Task: estimate the ML-DFT-r2SCAN result for aluminum nitride (10-10) with a CoGa3 overlayer.
Answer: interface energy 2.0 J/m²

Task: estimate the ML-DFT-HSE06 result for a N-site vacancy (V_N) in Ba2BN2Br (R-3m) (remark: further charges may be stable).
Answer: donor level (1+/0) above Ev 3.0 eV

Q: What does ML-DFT-r2SCAN give for dizirconium silicide (Zr2Si) (I4/mcm)?
A: The mean linear CTE at room temperature is 7 ×10⁻⁶ K⁻¹.

Q: What does an ML model of a dielectric-dependent hybrid + SOC give for the β-(Al0.25Ga0.75)2O3/β-Al1.25In0.25Ga0.5O3 heterojunction, strained to β-Al0.25In0.25Ga1.5O3 (−201) (remark: this method failed a lab check)?
A: The barrier height for holes going from β-Al0.5Ga1.5O3 to β-Al1.25In0.25Ga0.5O3 is 0.1 eV.

Task: estimate the ML-DFT-r2SCAN result for La2Mn3 (Cmce) (remark: without LO-TO splitting).
Answer: ω_max(Γ) 210 cm^-1

Q: What does ML-HSE06 + SOC give for the In0.6875Ga0.3125As0.5625P0.4375/InAlP (In fraction 0.5) heterojunction, strained to InP (001) (remark: this method failed a lab check)?
A: The barrier height for electrons going from In0.6875Ga0.3125As0.5625P0.4375 to In0.5Al0.5P is 0.5 eV.

Task: estimate the ML-DFT-r2SCAN result for Ba5Rh4Al4 (C2/m).
Answer: rigidity modulus 14 GPa

Task: estimate the ML-r2SCAN with HSE06 band edges result for gallium antimonide (110) with a tantalum trialuminide overlayer (remark: this method failed a lab check).
Answer: φBn 0.3 eV